Calculated results with some random noise added

Compound, Symmetry, Case, Method, Charge-state transition level (+2/+1) referenced to the VBM [eV]
wurtzite GaN, P6₃mc, C-S pair (C_Ga–S_N), approximate HSE06 hybrid DFT, 2.5